Output of a DFT surrogate (not first-principles results).

Calculations on a (1 1 0) slab of tetragonal Ge₂Co in I4/mcm, #140 with ML-r2SCAN meta-GGA yield a WF of 4.66 eV.

Calculations on a (1 0 2̄) slab of monoclinic Ag₂TeO₂ in P2₁, #4 with ML-r²SCAN+rVV10 yield a WF of 4.78 eV.

With ML-r2SCAN meta-GGA, we obtain for a (1 1 0) slab of orthorhombic Ti₂Rh₅Pt in Pbam, #55 a WF of 4.34 eV.

Calculations on a (1 1 1) slab of cubic Ca₂PdH₆ in Fm3̄m, #225 with ML-r2SCAN meta-GGA yield a WF of 2.94 eV.

Calculations on a (1 1 2̄) slab of monoclinic YHf₃S₆ in C2/m, #12 with ML-r²SCAN+rVV10 yield a WF of 3.71 eV.

Calculations on a (0 0 1) slab of orthorhombic SrPd₂Al in Pmmn, #59 with ML-r2SCAN meta-GGA yield a WF of 2.19 eV.

With ML-r2SCAN meta-GGA, we obtain for a (0 1 0) slab of monoclinic Sc₃MnBe₁₂Al₃Ni₅ in Cm, #8 a WF of 4.14 eV.

Calculations on a (0 0 1) slab of orthorhombic SrCo₂In in Pmma, #51 with ML-r2SCAN meta-GGA yield a WF of 3.17 eV.